Neural-network predictions for possibly hypothetical materials (not first-principles results)

Ca2AlSiP (P2_1/m); ML-r2SCAN with spin–orbit coupling; valence-band spin splitting: 0.00 meV
NaPO3 (P-1); ML-r2SCAN with spin–orbit coupling; valence-band spin splitting: 0.00 meV
Rb2Ge3P3 (C2/m); ML-r2SCAN with spin–orbit coupling; valence-band spin splitting: 0.00 meV
La2Co2Cu3Te4AuO4 (P1); ML-r2SCAN with spin–orbit coupling; valence-band spin splitting: 8.77 meV
Al6Ga5Sb5F44 (Ima2); ML-r2SCAN with spin–orbit coupling; valence-band spin splitting: 0.15 meV
Sr2O(SO4) (C2/m); ML-r2SCAN with spin–orbit coupling; valence-band spin splitting: 0.00 meV
Ba2Pb(OH)6 (R-3); ML-r2SCAN with spin–orbit coupling; valence-band spin splitting: 0.00 meV
FrTaH2SO3 (P2_1/c); ML-r2SCAN with spin–orbit coupling; valence-band spin splitting: 0.00 meV
Sn7H11ClN2OS (C2); ML-r2SCAN with spin–orbit coupling; valence-band spin splitting: 8.83 meV
Ba4RhAsI2 (P2/m); ML-r2SCAN with spin–orbit coupling; valence-band spin splitting: 0.00 meV
HfGeF8 (Pmma); ML-r2SCAN with spin–orbit coupling; valence-band spin splitting: 0.00 meV
AcYZn2In2Se6 (Pnma); ML-r2SCAN with spin–orbit coupling; valence-band spin splitting: 0.00 meV
C11Cl12N3 (I4/mmm); ML-r2SCAN with spin–orbit coupling; valence-band spin splitting: 0.00 meV
Gd3NbO4Se3 (Pna2_1); ML-r2SCAN with spin–orbit coupling; valence-band spin splitting: 0.06 meV
HfMgN2 (P63mc); ML-r2SCAN with spin–orbit coupling; valence-band spin splitting: 0.09 meV
RbTlAg2S6 (Pmna); ML-r2SCAN with spin–orbit coupling; valence-band spin splitting: 0.00 meV